Compound & Symmetry & System & Theory & κph [W/(m·K)] \\
\hline
BaDyFe4O7 & P1 & at 300 K & ML-r²SCAN+U & 1.57 \\
Li2GaBTe4 & I-4 & at 300 K & ML-r²SCAN & 5.1 \\
monoclinic RbErAs2O7 & P2_1/c & for T = 300 K & ML-r²SCAN & 0.85 \\
orthorhombic Sr3Ca7Ce14RuO33 & Cmcm & for T = 300 K & ML-r²SCAN & 2.60 \\
rhombohedral Rb4NiAs2 & R-3m & for T = 300 K & ML-r²SCAN+rVV10 & 0.80 \\
orthorhombic Sr3V2O6 & Ccc2 & for T = 300 K & ML-r²SCAN & 3.8 \\
AgSbSe2 & Pnma & at 300 K & ML-r²SCAN+rVV10 & 0.59 \\
AgRhO2 & R-3m & at 300 K & ML-r²SCAN+rVV10 & 59 \\
hexagonal Zn2Mo3O8 & P6_3mc & for T = 300 K & ML-r²SCAN+U & 10.3 \\
trigonal BaGeF6 & P-31c & for T = 300 K & ML-r²SCAN & 1.42 \\
tetragonal Ba2HfOS3 & P4/nmm & for T = 300 K & ML-r²SCAN+U & 3.17 \\
Co3MnTe4 & P-43m & at 300 K & ML-r²SCAN & 4.3 \\
CsLi6V2Cl11 & P63/mmc & at 300 K & ML-r²SCAN+U+rVV10 & 1.18 \\
orthorhombic La2BiTaO7 & Cmcm & for T = 300 K & ML-r²SCAN & 2.19 \\
Ca2YFe20WO28 & C2/m & at 300 K & ML-r²SCAN+U & 4.8 \\
orthorhombic Lu2HfO5 & Cmcm & for T = 300 K & ML-r²SCAN & 12.7 \\
Zn3V2TeO10 & P21/c & at 300 K & ML-r²SCAN+rVV10 & 1.61 \\
triclinic K4TeP3AuO12 & P-1 & for T = 300 K & ML-r²SCAN & 0.83 \\
YMgAlGeO6 & Ibca & at 300 K & ML-r²SCAN & 7.3 \\
tetragonal Sr2NiSe2F2 & P-4m2 & for T = 300 K & ML-r²SCAN & 3.50 \\
tetragonal Cd2SnSiAs4 & I-4 & for T = 300 K & ML-r²SCAN+rVV10 & 6.2 \\
HfNb(PO4)3 & R3c & at 300 K & ML-r²SCAN & 1.22 \\
tetragonal AgMg2GaTe4 & I-42m & for T = 300 K & ML-r²SCAN+rVV10 & 2.80 \\
monoclinic BaMg(SO4)2 & C2/m & for T = 300 K & ML-r²SCAN+U & 1.51 \\